ML estimates for materials that may not exist:

SnCl5 in Pbcm | ML-HSE06 | birefringence: 0.096
Rb2MoSe2S in C2/m | ML-HSE06 | birefringence: 0.519
ordered Sr2Al0.5InGa0.5O5 in Pbcm | ML-r2SCAN | birefringence: 0.022
Nd2CoO4 in Cmce | ML-r2SCAN+U and HSE06 | birefringence: 0.081
CaHfAl4V2O14 in P1 | ML-HSE06 | birefringence: 0.057
barium orthostannate in P42/ncm | ML-HSE06, of the electrons alone, at long wavelengths | birefringence: 0.021
Y2(SO4)3 in Pbcn | ML-HSE06, of the electrons alone, at long wavelengths | birefringence: 0.011
barium manganese tungstate in Fm-3m | ML-PBEsol+U | birefringence: 0.000
K5Er4Si4O16F in I-4 | ML-HSE06 | birefringence: 0.009
Rb2Tl8Ir10HfGe9O40 in P1 | ML-HSE06, of the electrons alone, at long wavelengths | birefringence: 0.197
CoSiH4C3I2N2 in Cmmm | ML-HSE06 | birefringence: 0.147
Y6Te2SeS6 in P212121 | ML-r2SCAN and r2SCAN+rVV10 | birefringence: 0.054
Sc2TeSe2 in Immm | ML-r2SCAN and r2SCAN+rVV10 | birefringence: 0.410
SrCdPF in P4/nmm | ML-HSE06 | birefringence: 0.484
ZnAsTeO2 in C2/m | ML-HSE06 | birefringence: 0.473
ordered Cd0.5Mg0.5GeAs2 in I-4 | ML-r2SCAN | birefringence: 0.046
Ca14CdZnO16 in Pmmm | ML-HSE06 | birefringence: 0.011
CaS3O8 in Cm | ML-HSE06 | birefringence: 0.113
TlMoO4F in C2/m | ML-r2SCAN | birefringence: 0.092
CaVF5 in Pbam | ML-r2SCAN+U and HSE06 | birefringence: 0.022
Sr3Mn2O8 in R-3m | ML-HSE06 | birefringence: 0.020
Mg11Al14O32 in C2 | ML-HSE06 | birefringence: 0.004
K4LiPu3O12 in Im-3m | ML-HSE06 | birefringence: 0.054
holmium phosphate in I41/a | ML-r2SCAN | birefringence: 0.026